Surrogate-model predictions.

With ML-RPBE, we obtain for the (100) face of LaSc3Cu8 (C2/m, No. 12) an adsorption energy of OOH calculated with the RPBE functional of 1.7 eV. With ML-r²SCAN, we obtain for CaMg2 deposited on BP(001) a γ_int of 0.0 J/m^2. Calculations on Ta3Al2In11Te4O12 (I-43m, No. 217) with ML-r²SCAN yield a r2SCAN-calculated ε_inf of 8. With ML-HSE06, we obtain for O on P's site in Zn2Sn2As3P (C2) (remark: further charges may be stable) a (-/0) defect level above the top of the valence band of 0.6 eV. With ML-r²SCAN, we obtain for Ta10H2Pt3S4O2 (I41/acd, No. 142) a modulus of elasticity in shear of 58 GPa. With ML-r2SCAN+rVV10, we obtain for amorphous silicon aluminum oxynitride (Al/(Si+Al) = 0.28, N/(N+O) = 0.65) (remark: a learned potential made the glass) an elastic modulus of 199 GPa. With ML-r²SCAN, we obtain for crystalline Ta3MoN4 on amorphous ZrO2 (remark: a learned potential made the glass; this method failed a lab check) a gate electrode EWF of 4.4 eV. Calculations on ScGa3O6 (Cm, No. 8) with ML-r²SCAN yield an optical dielectric constant of 3.9.